Machine-learning estimates for real and hypothetical materials (not simulated directly).

With ML-r2SCAN+U, we obtain for a Ca2AlAsO6(10-1) slab (P21/c) (from the bulk band edges) an ionization energy of 7.0 eV.

With ML-DFT (r2SCAN), we obtain for a La3BiO6(110) slab (I213) (from the bulk band edges) an ionization energy of 4.3 eV.